Estimates from a network trained on simulations for known or invented materials.

Tm6YP3S6 (C2, No. 5) by ML-r²SCAN+rVV10 (remark: without LO-TO splitting) => highest-frequency Γ mode without LO–TO splitting 361 cm-1
CoNbO4 (C2/m, No. 12) by ML-r²SCAN+U (remark: without LO-TO splitting) => highest-frequency Γ mode without LO–TO splitting 913 cm-1
Ta4C3 (R3m, No. 160) by ML-r²SCAN (remark: without LO-TO splitting) => highest-frequency Γ mode without LO–TO splitting 714 cm-1
Sc2SnTe5 (P-1, No. 2) by ML-r²SCAN (remark: without LO-TO splitting) => highest-frequency Γ mode without LO–TO splitting 237 cm-1
Ni29Ir2O32 (R-3m) by ML-r²SCAN+U (remark: without LO-TO splitting) => highest-frequency Γ mode without LO–TO splitting 612 cm-1
CdCr2Te2S2 (F-43m, No. 216) by ML-r²SCAN (remark: without LO-TO splitting) => highest-frequency Γ mode without LO–TO splitting 334 cm-1
C2H3RbS3 (P21/c, No. 14) by ML-r²SCAN+rVV10 (remark: without LO-TO splitting) => highest-frequency Γ mode without LO–TO splitting 3055 cm-1
Gd2InSbO7 (Imma, No. 74) by ML-r²SCAN (remark: without LO-TO splitting) => highest-frequency Γ mode without LO–TO splitting 765 cm-1
C5H5O4Cl (P-1, No. 2) by ML-HSE06 (remark: without LO-TO splitting) => highest-frequency Γ mode without LO–TO splitting 3286 cm-1
Sb2O(SeO3) (P21/c, No. 14) by ML-r²SCAN (remark: without LO-TO splitting) => highest-frequency Γ mode without LO–TO splitting 781 cm-1
CaCo3Ti4Te12 (Im-3, No. 204) by ML-r²SCAN+U (remark: without LO-TO splitting) => highest-frequency Γ mode without LO–TO splitting 246 cm-1
Li3MgZrSr3U4O24 (Pmm2, No. 25) by ML-r²SCAN (remark: without LO-TO splitting) => highest-frequency Γ mode without LO–TO splitting 981 cm-1
Sr3YBiO6 (R-3c, No. 167) by ML-r²SCAN (remark: without LO-TO splitting) => highest-frequency Γ mode without LO–TO splitting 554 cm-1
CaAu2SnGeTe4 (R3m) by ML-r²SCAN+rVV10 (remark: without LO-TO splitting) => highest-frequency Γ mode without LO–TO splitting 201 cm-1
Ba6Sc2Ga4O15 (Pbcm, No. 57) by ML-r²SCAN (remark: without LO-TO splitting) => highest-frequency Γ mode without LO–TO splitting 780 cm-1
K2FeV2O7 (Pmc21, No. 26) by ML-r²SCAN+U (remark: without LO-TO splitting) => highest-frequency Γ mode without LO–TO splitting 954 cm-1
MgAgCrF6 (P-31c, No. 163) by ML-r²SCAN+U (remark: without LO-TO splitting) => highest-frequency Γ mode without LO–TO splitting 580 cm-1
YB3Fe4O12 (Im-3) by ML-r²SCAN+U (remark: without LO-TO splitting) => highest-frequency Γ mode without LO–TO splitting 1179 cm-1
CsPbI2Br (I4/mcm, No. 140) by ML-r²SCAN+rVV10 (remark: without LO-TO splitting) => highest-frequency Γ mode without LO–TO splitting 130 cm-1
Ba3Sr2ZnO6 (C2/m, No. 12) by ML-r²SCAN (remark: without LO-TO splitting) => highest-frequency Γ mode without LO–TO splitting 472 cm-1
Sr2Fe3O3Se2 (Pbam, No. 55) by ML-r²SCAN (remark: without LO-TO splitting) => highest-frequency Γ mode without LO–TO splitting 521 cm-1
LaSbTiO5 (P4/n, No. 85) by ML-r²SCAN (remark: without LO-TO splitting) => highest-frequency Γ mode without LO–TO splitting 842 cm-1
Na2CN2 (C2/m, No. 12) by ML-r²SCAN (remark: without LO-TO splitting) => highest-frequency Γ mode without LO–TO splitting 2059 cm-1
Ac2BeO4 (P21/c, No. 14) by ML-HSEsol (remark: without LO-TO splitting) => highest-frequency Γ mode without LO–TO splitting 824 cm-1
Zr5Mn4 (P63/mcm, No. 193) by ML-r²SCAN (remark: without LO-TO splitting) => highest-frequency Γ mode without LO–TO splitting 251 cm-1
Mg3ZnCd16Te20 (Pm, No. 6) by ML-r²SCAN+rVV10 (remark: without LO-TO splitting) => highest-frequency Γ mode without LO–TO splitting 264 cm-1
La4TiN5 (R-3) by ML-r²SCAN (remark: without LO-TO splitting) => highest-frequency Γ mode without LO–TO splitting 581 cm-1
CuBSe2 (C2/m, No. 12) by ML-r²SCAN (remark: without LO-TO splitting) => highest-frequency Γ mode without LO–TO splitting 895 cm-1
Sr6NdAs4PO6 (Pbam, No. 55) by ML-r²SCAN+rVV10 (remark: without LO-TO splitting) => highest-frequency Γ mode without LO–TO splitting 659 cm-1
Eu2Si2O7 (Fd-3m) by ML-r²SCAN (remark: without LO-TO splitting) => highest-frequency Γ mode without LO–TO splitting 791 cm-1
Ga2CuAgSn4Te9Pb (P21, No. 4) by ML-r²SCAN+rVV10 (remark: without LO-TO splitting) => highest-frequency Γ mode without LO–TO splitting 204 cm-1
ScIn2Te4 (P4/nnc, No. 126) by ML-r²SCAN (remark: without LO-TO splitting) => highest-frequency Γ mode without LO–TO splitting 207 cm-1